| formula | theory | interface energy [J/m²] |
|---|---|---|
| WC on top of InGaAs2(001) | ML-r²SCAN | 2.50 |